Surrogate-model predictions

ML-estimated HSE06 predicts that a complex of Cu replacing a Hf atom and a Sc atom occupying a Hf site in polar orthorhombic HfO2 has an energy released by the reaction Cu_Hf(0) + Sc_Hf(0) → Cu_Hf–Sc_Hf(0) of 0.93 eV.

estimated HSE06 gives the Ge-on-Al substitution and the Mo_Al substitutional defect side by side in wurtzite AlN a binding energy (positive if they attract) (Ge_Al(+1) + Mo_Al(0) → Ge_Al–Mo_Al(+1)) of 0.07 eV.

surrogate r2SCAN predicts that migration of interstitial P in SiC (F-43m) (3C, charge +3) has a migration enthalpy of 2.47 eV.

ML-r2SCAN gives N interstitial in charge state 0 in α-quartz SiO2 a migration barrier of 1.28 eV.